Sr5P3H (space group P63/mcm) was studied in ML-r2SCAN+rVV10 (remark: without LO-TO splitting), where its highest phonon wavenumber at q = 0 (without LO–TO splitting) equals 640 cm-1.

magnesium beryllium nitride (Mg7Be16N15) (space group P21) was studied in ML-r2SCAN (remark: without LO-TO splitting), where its highest phonon wavenumber at q = 0 (without LO–TO splitting) equals 987 cm-1.

Mg2Te3S (space group Cm) was studied in ML-r2SCAN+rVV10 (remark: without LO-TO splitting), where its highest phonon wavenumber at q = 0 (without LO–TO splitting) equals 299 cm-1.

Within ML-HSEsol, Ba2HgO2Cl2 (space group C2/m) (remark: without LO-TO splitting) is found to have a highest phonon wavenumber at q = 0 (without LO–TO splitting) of 650 cm-1.

Within ML-r2SCAN+U, strontium indium molybdenum oxide (Sr4InMoO8) (space group C2/m) (remark: without LO-TO splitting) is found to have a highest phonon wavenumber at q = 0 (without LO–TO splitting) of 777 cm-1.

Within ML-r2SCAN+U, Sr3CaMn3TiO12 (space group P2) (remark: without LO-TO splitting) is found to have a highest phonon wavenumber at q = 0 (without LO–TO splitting) of 803 cm-1.

Within ML-r2SCAN+U, Mn3Ti(PO4)4 (space group Pm) (remark: without LO-TO splitting) is found to have a highest phonon wavenumber at q = 0 (without LO–TO splitting) of 1202 cm-1.

NiWO(PO4)2 (space group Pnma) was studied in ML-r2SCAN+U (remark: without LO-TO splitting), where its highest phonon wavenumber at q = 0 (without LO–TO splitting) equals 1263 cm-1.

Within ML-r2SCAN, calcium molybdenum sulfide (Ca3MoS6) (space group Ima2) (remark: without LO-TO splitting) is found to have a highest phonon wavenumber at q = 0 (without LO–TO splitting) of 449 cm-1.

NaCaAlGeO5 (space group P21) was studied in ML-r2SCAN (remark: without LO-TO splitting), where its highest phonon wavenumber at q = 0 (without LO–TO splitting) equals 891 cm-1.

TeSeO4 (space group Pmc21) was studied in ML-r2SCAN (remark: without LO-TO splitting), where its highest phonon wavenumber at q = 0 (without LO–TO splitting) equals 848 cm-1.

Within ML-r2SCAN, RbNbO3 (space group Amm2) (remark: without LO-TO splitting) is found to have a highest phonon wavenumber at q = 0 (without LO–TO splitting) of 664 cm-1.

cerium arsenide (Ce3As2) (space group Pnma) was studied in ML-r2SCAN (remark: without LO-TO splitting), where its highest phonon wavenumber at q = 0 (without LO–TO splitting) equals 178 cm-1.

Within ML-r2SCAN, strontium gallium chromium oxide (SrGaCrO5) (space group P-1) (remark: without LO-TO splitting) is found to have a highest phonon wavenumber at q = 0 (without LO–TO splitting) of 866 cm-1.

Within ML-r2SCAN+rVV10, SiAsSe3 (space group I-4) (remark: without LO-TO splitting) is found to have a highest phonon wavenumber at q = 0 (without LO–TO splitting) of 496 cm-1.

Ta4VO5(AsO4)5 (space group P4/n) was studied in ML-r2SCAN (remark: without LO-TO splitting), where its highest phonon wavenumber at q = 0 (without LO–TO splitting) equals 1059 cm-1.